Estimates, from a fitted model

For each compound: ML-estimated elastic stiffness constant C12 [GPa]; ML-estimated energy of formation [eV/atom]
B1.25Hf3.75Ga0.16Sn3: 71 -0.63
MgAu2: 110 -0.43
CrPdLi: 59 -0.20
Ar0.94C0.06: 2.4 -0.78
Mo3Sb2.6Te4.4: 42 -0.26
Pd0.94Ag0.06IrF6: 15 -1.51
Nb0.2Mo0.8: 160 -0.07
K0.5Li0.5Br: 10 -1.94
RbNi3Au4F19: 17 -1.63
Fe0.59Mn0.41: 100 -0.03
CoCuPt2O4: 140 -0.85
NI: 8 0.57
MnPb2: 28 0.06
CeTe1.3875O0.4625: 39 -2.13
Mo5SnB2: 150 -0.26
Zr2.16Cr0.84: 67 -0.03